Rough figures, taken from calculations and perturbed at random.

Based on approximate DFT (r2SCAN), the E_m in the (0 0 1) plane for Br diffusing interstitially in tetragonal tin monoxide (singly negative) (remark: The lowest form's or the saddle's largest moves, in the smaller cell and then in HSE06, add up to over 0.8 Å, so HSE06's value is less sure) is estimated at 0.30 eV.
With exchange and correlation described by approximate DFT (r2SCAN), the migration barrier E_m in the [0 1 0] direction for vacancy-mediated N diffusion on the O sublattice in θ-alumina (singly positive) is 3.46 eV.
For a system consisting of Zn migration by the interstitial mechanism in CaF2 (Fm-3m, fluorite-type, charge 0), the approximate DFT (r2SCAN) 3D migration energy barrier E_m is about 1.19 eV.
The 3D migration energy barrier E_m that approximate hybrid DFT (HSE06) assigns to Cl diffusing interstitially in garnet YAG (singly positive) is about 1.18 eV.
The 3D migration energy barrier E_m obtained with approximate DFT (r2SCAN) for S migration by the vacancy mechanism in MgO (Fm-3m, rock-salt, on O's site, paired with a vacancy of O, charge +2) is 2.28 eV.
For the E_m in the (0 0 1) plane for Cu diffusing interstitially in ordered zinc-blende In₀.₅Ga₀.₅As (singly positive) (remark: The lowest form's or the saddle's largest moves, in the smaller cell and then in HSE06, add up to over 0.8 Å, so HSE06's value is less sure), the approximate hybrid DFT (HSE06) value is about 0.41 eV.
We report the approximate hybrid DFT (HSE06) 3D migration energy barrier E_m for Ga migration by the vacancy mechanism in ZnSe (F-43m, zinc-blende, on Zn's site, paired with a vacancy of Zn, charge -1) as about 1.10 eV.
Approximate DFT (r2SCAN) predicts the migration barrier E_m in the [0 0 1] direction for S migration by the interstitial mechanism in SiO2 (P3221, α-quartz, charge 0) to be 1.1 eV.
Approximate hybrid DFT (HSE06) E_m in the (0 0 1) plane for vacancy-mediated F diffusion on the O sublattice in tetragonal zirconia (singly positive) (remark: At the highest saddle the closed shell isn't the lowest electronic state): about 1.89 eV.
Evaluating the 3D migration energy barrier E_m for K diffusing interstitially in zinc-blende ZnTe (singly positive) (remark: The lowest form's or the saddle's largest moves, in the smaller cell and then in HSE06, add up to over 0.8 Å, so HSE06's value is less sure) with approximate DFT (r2SCAN) gives about 1.37 eV.
